Surrogate-model predictions

P-4m2 CdZnTe2(112) [zincblende (110)] on F-43m AlSb(100) by estimated r²SCAN+rVV10 -> work of separation 0.81 J/m²